Estimates from a network trained on simulations for known or invented materials

According to ML-r2SCAN, amorphous Al45As37Sc10Ti8 oxynitride with 24% N (remark: a learned potential made the glass) has a formation energy E_f of -2.3 eV atom⁻¹.
At the ML-r2SCAN level, Al₄LaY₂ (Immm) shows an estimated bandgap of 0.0 eV.